Machine-learning estimates

* ScZn(100) surface [Pm-3m, #221]: ML-r2SCAN meta-GGA r²SCAN ΔE_ads(F) -2.98 eV
* Zr5Si3(10-10) surface [P6_3/mcm, #193]: ML-r2SCAN meta-GGA energy of adsorption of CO (r²SCAN meta-GGA) -3.13 eV